Estimates, from a fitted model

Columns: ML-estimated volume per atom V₀ [Å^3]; ML-estimated Debye temperature Θ_D [K]; ML-estimated enthalpy of formation [eV/atom]
TmSbO4 | 12.36 423 -2.7
EuMnGe | 22.7 252 -0.57
TePtClBr | 24.8 158 -0.46
Tb4Ge2S3O7 | 15.24 373 -2.9
Tl6Cl3O2 [#14] | 26.4 113 -0.9
H2SeBrNF10 | 14.20 169 -1.1
LiZnP2HO7 [#2] | 10.54 470 -2.3
Na9CaTl6Ga4 | 25.8 183 -0.20
CsSmCdS3 | 28.8 196 -1.7
Na2HS2NO7 [P21/c] | 12.27 355 -1.6
RbH2C3SI2O4 [#14] | 18.78 167 -0.9
F2Mg5O8Ti2 | 10.57 670 -3.3
CaH8C2W2N2O4 | 10.93 302 -1.0
Na9Zn3Se6IO25 | 13.94 336 -1.4
Mn9NbGeC2 | 11.58 461 -0.18
Sr0.97Ba0.03NiAs | 22.1 268 -0.9
Nb6Rb2VCl18 [#148] | 23.4 210 -1.6
HfTa0.9186Nb0.0484 | 20.2 163 -0.06
RbErGa3MoCl13 | 27.9 165 -1.6
H9Si3SIBr2 | 18.43 160 -0.26
Li8CdSi6AsClO3 | 15.61 454 -1.1
KAsCuO4 [#74] | 14.51 327 -1.5
NaBiMoO5 | 15.01 286 -1.9
Rb2SbBr4O4 | 26.4 146 -1.3